ML estimates

- SOF2 (P21/c): ML-r2SCAN+rVV10 shifted to the HSE06 gap 589 nm absorption coefficient due to k-conserving transitions 0.0 per μm
- Ba<sub>7</sub>H<sub>12</sub>F<sub>2</sub> (P-6): ML-r²SCAN longitudinal piezoelectric e constant maximised over direction 0.16 C/m2
- HfPbF<sub>6</sub> (R-3m): ML-r²SCAN density 6.31 g/cm^3
- Al<sub>2</sub>O<sub>5</sub>P (I4<sub>1</sub>/amd), (001)-oriented surface: ML-r²SCAN direction-averaged surface stress (tensile positive) 0.88 N/m
- L12 Rh<sub>3</sub>Sc: ML-r²SCAN atomization energy per atom 5.74 eV atom⁻¹
- RuP<sub>4</sub> (ruthenium tetraphosphide) (C2/c), at T = 300 K: ML-r²SCAN lattice thermal conductivity (k<sub>L</sub>) 29.2 W/(m K)
- GeSb<sub>4</sub>S<sub>7</sub> (P2<sub>1</sub>/m), substitutional phosphorus impurity at the germanium site, growth conditions most conducive to defect formation: ML-r2SCAN+rVV10 with HSE06 band edges (remark: further charges may be stable) energy of formation for net charge +1 with the electron chemical potential at the VBM -0.32 eV
- AgC4Cl2F2 (P2/c): ML-r2SCAN shifted to the HSE06 gap 589 nm absorption coefficient due to k-conserving transitions 0.0 per μm